Estimates, from a fitted model

Columns: ML-estimated direct gap [eV]; ML-estimated formation enthalpy [eV/at.]; ML-estimated volume per atom [Å³]; ML-estimated static dielectric constant
Zr$_{2}$BeSe$_{5}$ 1.28 -1.40 22 20
Eu3TiSi2Ag2S10 1.88 -1.42 22 13
K$_{2}$HgGeSe$_{4}$ 2.47 -0.81 28 10
R-3m FNZr 3.75 -2.81 12.4 20
Bi$_{3}$AuS$_{3}$I$_{6}$ 1.22 -0.30 34 17
Nd2Tl2SeTe3 1.27 -1.26 34 24
Mg$_{3}$Al$_{2}$In$_{6}$Te$_{3}$Se$_{12}$ 2.26 -0.87 29 10
LiSnAs 0.81 -0.39 22 21
La$_{1.09}$Bi$_{0.91}$S$_{3}$ 1.38 -1.46 25 46
MoTi$_{0.01}$Se$_{1.99}$ 1.42 -0.80 20 14
RhSi$_{3}$P$_{3}$ 1.79 -0.52 16.4 18
Sb$_{2}$Se$_{2.2}$S$_{0.8}$ 1.25 -0.26 26 90
P$_{0.95}$N$_{0.05}$ 1.82 -0.01 21 11